A fitted model's guesses for real and hypothetical materials:

ML-r²SCAN+rVV10 run on trigonal Ta3SeICl6 (#156) finished: formation energy E_f calculated with spin–orbit coupling (SOC) = -1.37 eV/atom
ML-DFT-r2SCAN run on tetragonal calcium scandium silicide (CaSc2Si2) (#139) finished: formation energy E_f calculated with spin–orbit coupling (SOC) = -0.62 eV/atom
ML-DFT-r2SCAN run on Hf2Te2Si2Th (C2/m) finished: formation energy E_f calculated with spin–orbit coupling (SOC) = -0.85 eV/atom
ML-DFT-r2SCAN run on tetragonal intermetallic BaNiZnGa2 (#123) finished: formation energy E_f calculated with spin–orbit coupling (SOC) = -0.35 eV/atom
ML-r²SCAN+rVV10 run on triclinic La3AcSe4S2 (#1) finished: formation energy E_f calculated with spin–orbit coupling (SOC) = -2.43 eV/atom
ML-r²SCAN+rVV10 run on rhombohedral yttrium tin nitride (Y2SnN) (#166) finished: formation energy E_f calculated with spin–orbit coupling (SOC) = -1.33 eV/atom
ML-DFT-r2SCAN run on orthorhombic intermetallic ScMo (#65) finished: formation energy E_f calculated with spin–orbit coupling (SOC) = 0.08 eV/atom
ML-DFT-r2SCAN run on orthorhombic intermetallic LaMg2 (#63) finished: formation energy E_f calculated with spin–orbit coupling (SOC) = -0.09 eV/atom
ML-r²SCAN+rVV10 run on monoclinic C10H24N2O2 (#4) finished: formation energy E_f calculated with spin–orbit coupling (SOC) = -0.32 eV/atom
ML-DFT-r2SCAN run on tetragonal sodium cesium plutonium fluoride (Na2CsPuF8) (#119) finished: formation energy E_f calculated with spin–orbit coupling (SOC) = -3.27 eV/atom
ML-DFT-r2SCAN run on monoclinic intermetallic Mg2Co2Zn3 (#12) finished: formation energy E_f calculated with spin–orbit coupling (SOC) = -0.01 eV/atom
ML-DFT-r2SCAN run on La12Co6Zn (Im-3) finished: formation energy E_f calculated with spin–orbit coupling (SOC) = -0.02 eV/atom
ML-DFT-r2SCAN run on orthorhombic intermetallic HfAu8In2 (#71) finished: formation energy E_f calculated with spin–orbit coupling (SOC) = -0.26 eV/atom
ML-DFT-r2SCAN run on SnCoSi (Pnma) finished: formation energy E_f calculated with spin–orbit coupling (SOC) = -0.07 eV/atom
ML-DFT-r2SCAN run on tetragonal intermetallic Y2ScAg3Ga4 (#115) finished: formation energy E_f calculated with spin–orbit coupling (SOC) = -0.45 eV/atom
ML-DFT-r2SCAN run on Ca4In14AgAu (P4/nbm) finished: formation energy E_f calculated with spin–orbit coupling (SOC) = -0.38 eV/atom